Estimated by a model fitted to DFT

surrogate r²SCAN+rVV10 gives α-V3S(100) on an orthorhombic Pd2B(010) substrate a work of separation of 2.98 J/m².

surrogate r²SCAN+rVV10 gives Pm-3m ThTe(110) on P63/mmc MoTe2(0001) (remark: this method failed a lab check: work of separation) a work of separation of 0.79 J/m².

surrogate r²SCAN+rVV10 predicts that tetragonal InGaAs2(100) [zincblende (110)] on an orthorhombic SrGd2O4(001) substrate has a work of separation of 0.64 J/m².

surrogate r²SCAN+rVV10 gives Pnma Ba3GeO(010) on Fm-3m LiCl(100) a work of separation of 0.54 J/m².

surrogate r²SCAN+rVV10 gives cubic Ge(100) on an orthorhombic BaZnOS(010) substrate a work of separation of 0.69 J/m².

surrogate r²SCAN+rVV10 predicts that Pm-3m TiRe(110) on Pnnm CaCl2(110) (remark: this method failed a lab check: work of separation) has a work of separation of 0.93 J/m².

surrogate r²SCAN+rVV10 predicts that Pnma PdGe(111) on P4/nmm Ta2Se(001) has a work of separation of 0.96 J/m².

surrogate r²SCAN+rVV10 predicts that α-MoGe2(001) on a cubic SiC2N4(110) substrate (remark: this method failed a lab check: work of separation) has a work of separation of 0.77 J/m².

surrogate r²SCAN+rVV10 gives P63/mmc ZrNi3(0001) on P63/mmc Ru(0001) a work of separation of 5.24 J/m².

surrogate r²SCAN+rVV10 gives AlB2-type YSi2(10-11) on a tetragonal Ta4N5(100) substrate a work of separation of 1.88 J/m².

surrogate r²SCAN+rVV10 predicts that I4/mcm CuAl2(101) on Pmmn Cu3Sn(001) has a work of separation of 2.12 J/m².

surrogate r²SCAN+rVV10 gives R-3m Cs2O(0001) on Cmc21 ZrGeTe4(010) a work of separation of 0.29 J/m².